Estimated by a model fitted to DFT

ML-estimated HSE06 gives Li on Sn's site next to Ta on Sn's site in rutile SnO2 [P42/mnm] (remark: shallow levels aren't counted) a transition level ε(0/−1) measured from the VBM of 0.91 eV.
estimated r2SCAN predicts that migration of the iron interstitial in β-Si3N4 (charge state +2) has a migration barrier of 0.47 eV.